- SnSc$_2$YO$_6$ (space group P1, no. 1): ML-r2SCAN+U elastic constant (C12) 129 GPa
- Al$_3$Au$_4$Cu$_4$ (space group I4/mmm, no. 139): ML-DFT (r2SCAN) elastic constant (C12) 139 GPa
- Zn$_3$Ca$_2$Ge (space group P6$_3$/mmc, no. 194): ML-DFT (r2SCAN) elastic constant (C12) 31 GPa
- MoTlNb$_8$S$_{10}$ (space group I4/mmm, no. 139): ML-DFT (r2SCAN) elastic constant (C12) 63 GPa